Estimated by a model fitted to DFT

Within surrogate r2SCAN+rVV10, LaCrO₃(110) grown on AgCoO₂(0001) is found to have a W_sep of 1.5 J/m².
the interface between La(111) and MgF₂(110) (rutile type) was studied in surrogate r2SCAN+rVV10 (remark: this method failed a lab check: a work of adhesion's change between two substrates), where its W_sep equals 0.8 J/m².
Within surrogate r2SCAN+rVV10, Rh(100) grown on ZrNi₃(10-10) is found to have a W_sep of 5.3 J/m².
CuInSe₂(110) grown on ferroelectric orthorhombic HfO₂(110) was studied in surrogate r2SCAN+rVV10, where its W_sep equals 0.8 J/m².
Fd-3m PrPt2(110) on P-6m2 MoP(0001) was studied in surrogate r2SCAN+rVV10, where its W_sep equals 3.8 J/m².
TaRu(111) grown on ErMg(100) was studied in surrogate r2SCAN+rVV10, where its W_sep equals 4 J/m².
Within surrogate r2SCAN+rVV10, Pd(110) grown on Y₂BiO₂(101) is found to have a W_sep of 2.4 J/m².
Im-3m Cr(110) on Ia-3 Lu2O3(110) was studied in surrogate r2SCAN+rVV10 (remark: this method failed a lab check: work of separation), where its W_sep equals 1.7 J/m².
Pt₅Se₄(001) grown on Pt(100) was studied in surrogate r2SCAN+rVV10, where its W_sep equals 2.5 J/m².
FeAl₃Si₂(100) grown on TiSb₂(110) was studied in surrogate r2SCAN+rVV10, where its W_sep equals 2.2 J/m².
Within surrogate r2SCAN+rVV10, AlB₂(10-11) grown on Ag(111) is found to have a W_sep of 1.8 J/m².
Fm-3m Au(110) on P63/mmc AgCoO2(10-10) was studied in surrogate r2SCAN+rVV10 (remark: this method failed a lab check: work of separation), where its W_sep equals 1.3 J/m².